Neural-network predictions for possibly hypothetical materials:

compound, space group, theory, magnitude of the conduction-band spin splitting [meV]
Sn2Se3, "P2_1/m, #11", ML-r²SCAN + SOC, 0.0
Na2Mg5Si6B24, P1, ML-r²SCAN + SOC, 0.0
TlScSe2, "Pmc2_1, #26", ML-r²SCAN + SOC, 17.8
C14H14IN3O3S, "P-1, #2", ML-r²SCAN + SOC, 0.0
TmAlO3, Pnma, ML-r²SCAN + SOC, 0.0
Bi2Pb4S7, "R-3m, #166", ML-r²SCAN + SOC, 0.0
Na4Li6In5Rh5F40, P-1, ML-r²SCAN + SOC, 0.0
ZrSrN2, "R-3m, #166", ML-r²SCAN + SOC, 0.0
GaBi3Te6, "Cmc2_1, #36", ML-r²SCAN + SOC, 129.2
IrY2O6, "P321, #150", ML-r²SCAN + SOC, 4.1
In2Cd3Se6, "R3, #146", ML-r²SCAN + SOC, 0.0
In2SrBa2As4, "C2/m, #12", ML-r²SCAN + SOC, 0.0
Rb2SnI3Cl, Immm, ML-r²SCAN + SOC, 0.0
Sr2PtSnO6, Fm-3m, ML-r²SCAN + SOC, 0.0
Bi2MgF8, "I-4, #82", ML-r²SCAN + SOC, 114.7
V2SrSiS8, "P-3, #147", ML-r²SCAN + SOC, 0.0